Approximate values from a learned model

formula	symmetry	functional	distance to the next conduction band of its spin [eV]
ZnVO3	P-1	ML-r²SCAN+U	0.06
Ni₄Nb₂O₉	#165	ML-r²SCAN+U	0.01